Estimates, from a fitted model

# ML-estimated indentation hardness [GPa]
Y<sub>2</sub>HoNbSe<sub>7</sub> is 3.02
Ti<sub>0.94</sub>Cr<sub>0.06</sub>C is 30.8
K<sub>2</sub>Mg<sub>3</sub>BeW<sub>3</sub>O<sub>14</sub> is 6.4
Sc<sub>2</sub>S<sub>2</sub>O is 5.9
V<sub>0.25</sub>Ti<sub>0.75</sub>B<sub>2</sub> is 27.9
B<sub>2</sub>PdRh<sub>5</sub> is 7.6
Mo0.7Ta0.3C is 19.9
AsCl<sub>5</sub> (arsenic(V) chloride) is 0.64
EuNdAgS<sub>3</sub> is 1.89
In<sub>9</sub>AuB<sub>10</sub> is 8.2
Tb(FeSi)<sub>2</sub> is 6.8
RbLaGeSe4 is 1.83
Sr<sub>3</sub>Cu<sub>3</sub>Sc<sub>4</sub>O<sub>12</sub> is 9.0
CdTa [P6/mmm] is 2.99
Bi<sub>0.45</sub>Ta<sub>0.55</sub>SbF<sub>8</sub> is 1.89
SrScRbS<sub>3</sub> is 2.23
Ho<sub>2</sub>InSi<sub>2</sub> [P4/mbm] is 4.31
Tl<sub>2</sub>Sn<sub>0.85</sub>Si<sub>0.15</sub>As<sub>2</sub>S<sub>6</sub> is 0.462
CaZrGe<sub>2</sub>O<sub>7</sub> is 7.4
DyNi3C is 5.8
Ge<sub>5</sub>P<sub>6</sub> is 5.4
Sc<sub>0.8</sub>Yb<sub>0.2</sub>BO<sub>3</sub> is 9.3
Sr<sub>0.694</sub>La<sub>0.306</sub>Fe<sub>0.6</sub>Ni<sub>0.4</sub>As<sub>2</sub> is 4.71
Pd<sub>0.9216</sub>Mn<sub>0.0384</sub>Pt<sub>0.02</sub>Bi<sub>1.02</sub>Ag<sub>0.03</sub>Se<sub>0.94</sub>S<sub>0.02</sub> is 2.58